Rough figures, taken from calculations and perturbed at random

4H-silicon carbide, Cl_C-N_C pair; approximate hybrid DFT (HSE06); binding energy (positive if they attract) (between neutral defects): 1.21 eV
monoclinic hafnia, Nb_Hf-H_i pair; approximate hybrid DFT (HSE06); binding energy (positive if they attract) (between neutral defects): 2.66 eV